Predictions of a model fitted to DFT for known or invented materials

With ML-DFT (r2SCAN), we obtain for Ra3Ti4In3Ga3O20 [C2/m] (at 300 K) an isotopically pure lattice thermal conductivity of 2.98 W/(m K). With ML-DFT (r2SCAN), we obtain for CH3O3PPb [R-3] (at 300 K) an isotopically pure lattice thermal conductivity of 1.15 W/(m K). Calculations on BiTa3O9 [Pnma] (300 K) with ML-DFT (r2SCAN) yield an isotopically pure lattice thermal conductivity of 2.83 W/(m K). Calculations on Ge2N2S [P63/mmc] with ML-DFT (r2SCAN) yield a mean lattice thermal conductivity with one isotope of each element at 300 K by the Boltzmann equation in r2SCAN of 65 W/(m K). Calculations on KNa5AlAs3 [P-1] (300 K) with ML-DFT (r2SCAN) yield an isotopically pure lattice thermal conductivity of 0.71 W/(m K). With ML-r2SCAN+rVV10, we obtain for Mg3BeTe4 [I-42m] (temperature: 300) a mean lattice thermal conductivity with one isotope of each element at 300 K by the Boltzmann equation in r2SCAN of 13.7 W/(m K). With ML-DFT (r2SCAN), we obtain for BaLaBi3O7 [P-1] (at 300 K) an isotopically pure lattice thermal conductivity of 1.17 W/(m K). Calculations on CsScTe2 [R-3m] with ML-DFT (r2SCAN) yield a mean lattice thermal conductivity with one isotope of each element at 300 K by the Boltzmann equation in r2SCAN of 2.10 W/(m K).